Estimates for ideal, clean interfaces

Sr2Ru3O10 (10-1)/Ga2AsP (100) [zincblende (110)] by ML-estimated r²SCAN+rVV10 (remark: this method failed a lab check: work of separation) → work of interfacial separation 2.19 J m⁻²
film of TiAl (101) on tungsten carbide-type MoC (10−11) by ML-estimated r²SCAN+rVV10 (remark: this method has passed no lab check, and failed one on pairs that react) → work of separation (WoS) 3.77 J m⁻²
P42/mnm ZnF2(110) on Fm-3m Mg2Ge(110) by ML-estimated r²SCAN+rVV10 → work of interfacial separation 1.54 J m⁻²
Cu2SiS3 (010)/Cu2HgSiTe4 (001) by ML-estimated r²SCAN+rVV10 → work of interfacial separation 0.37 J m⁻²
Sr2Si (001)/PtS2 (0001) by ML-estimated r²SCAN+rVV10 → work of interfacial separation 1.07 J m⁻²
WTe2 (001)/Cd (10-10) by ML-estimated r²SCAN+rVV10 → work of interfacial separation 0.5 J m⁻²
Pbcn Rh2O3(100) on P21/m ZrS3(001) by ML-estimated r²SCAN+rVV10 → work of interfacial separation 1.08 J m⁻²
R-3m PtTe(0001) on I41/a SrZnF4(112) by ML-estimated r²SCAN+rVV10 (remark: this method failed a lab check: work of separation) → work of interfacial separation 0.31 J m⁻²